glassy La0.61Ge0.21Y0.18O1.605 by an ML model of a learned potential => ρ 5.47 g cm⁻³
amorphous Ge28As15S57 by an ML model of a learned potential => ρ 3.00 g cm⁻³